Estimates, from a fitted model

Columns: ML-estimated microhardness [GPa]; ML-estimated Debye characteristic temperature [K]; ML-estimated bulk modulus K [GPa]
Tb0.7Y0.3RhIn5: 2.15 250 78
Co2Ru2C: 8.3 430 284
Sr0.1862Ca0.7448Mg2.061Al0.008: 2.21 340 30.9
Mo3Ru: 6.5 410 280
Ti3Sm4Ba2Se6S8: 2.59 260 61
monoclinic FeP2O4 (C2/m): 4.61 410 57
HfSiRu: 11.3 390 209
Zr0.9Fe6Sn5.97Ga0.03: 6.2 360 117
TaC0.8835Si0.0465: 21.3 540 324
Zn3Nb15SiB9: 17.6 580 222
Bi1.53Sb0.47Pt: 5.0 210 120
Cr2PdC: 6.4 420 208
Pr3Si2: 4.09 250 60
Ni0.4Fe0.4Cr0.18Ti0.02: 2.34 440 168
Ru5SiB2: 13.4 440 294
GdZn0.96Ga0.04: 1.83 230 55
MoZnNi: 4.93 390 189
VNa3O4: 2.76 430 47.4
CuGeMnSi: 5.7 400 125
Sr3BiN0.85O0.15: 3.09 260 50.0
orthorhombic PrSrEuO3 (Pnma): 6.5 340 95
WMoVFeTa: 7.9 360 241
monoclinic Cu0.05Te0.145As1.9S2.755 (C2/m): 0.78 210 18.2
Si0.9Os0.1C: 26.4 870 215
Gd3O12Y5: 8.2 430 140
Cr2CoSi: 10.5 560 196
Zr5Ge0.8Sn3.2: 6.0 330 113
NiCr2: 5.2 510 200
Zn5Zr: 4.07 360 99
HfGePd: 5.4 340 167
Sn0.942Bi0.058O1.971: 11.1 520 204
HfAlCa: 4.36 270 65